Surrogate-model predictions

film of gallium(100) [Cmce] on ruthenium(0001) [P6$_3$/mmc] / ML-r2SCAN+rVV10 / work per unit area to separate the interface into two free surfaces 3.68 J m⁻²